Machine-learning estimates, not calculations

{"formula": "P6/mmm YB₂(112̄0)/Fd3̄m MgAl₂O₄(110)", "xc": "ML-estimated r2SCAN+rVV10", "remark": "this method failed a lab check: work of separation", "work of separation [J/m²]": 2.62}
{"formula": "Fm3̄m Co₂MnAl(100)/I4̄2d AgInTe₂(001)", "xc": "ML-estimated r2SCAN+rVV10", "remark": "this method failed a lab check: work of separation", "work of separation [J/m²]": 2.1}